| compound | space group | method | result |
|---|---|---|---|
| Tc3GdBa4O12 | C2/m, #12 | ML-r2SCAN meta-GGA | cohesive energy 5.86 eV/atom |
| Ca2Cu2O5 | Pbam | ML-r2SCAN+U | elastic constant (C33) 253 GPa |
| SnGa4In2Al2La3 | Pmmm, #47 | ML-r2SCAN meta-GGA | interband ε2 (1.25 eV) 41.5 |
| MoGdCr2O6 | R3, #146 | ML-r2SCAN+U | Debye temperature of the mean phonon frequency 705 K |